These calculated values have been blurred a little, so none is exact

α-Al2O3 [R-3c], Hf on Al's site next to a vacancy of O by approximate HSE => (3-/2-) defect level above the top of the valence band 7.93 eV
baddeleyite-type HfO2, S dopant on an O site paired with a Hf vacancy by approximate HSE (remark: S_O–v_Hf(0) can rearrange into a lower defect; S_O–v_Hf can rearrange into a lower defect; the host may rearrange around v_Hf(0)) => Eb for S_O[0] + V_Hf[0] ⇌ (S_O-V_Hf)[0] (energy cost of separating the pair) 7.27 eV
3C-SiC, Al dopant on a Si site paired with a C vacancy by approximate HSE => Eb for Al_Si[-] + V_C[+] ⇌ (Al_Si-V_C)[0] (energy cost of separating the pair) 1.36 eV
InGaZnO4 [P2/m], Mg migration by the interstitial mechanism, ordered crystalline, charge +2 by approximate r²SCAN => migration barrier along [0 1 0] 0.77 eV
wurtzite GaN [P6_3mc], migration of the Ge interstitial, q = +4 by approximate HSE (remark: In r2SCAN a form with the displaced host atom further from the guest, or the host further rearranged, lies up to 0.5 eV below the lowest compact form) => migration barrier in the (0 0 1) plane 2.13 eV
β-Ga2O3 [C2/m], Cl dopant on an O site paired with a Zr dopant on a Ga site by approximate HSE (remark: the host may rearrange around Cl_O–Zr_Ga(0); at or just beyond a band edge in HSE06) => (0/2+) defect level above the top of the valence band 4.65 eV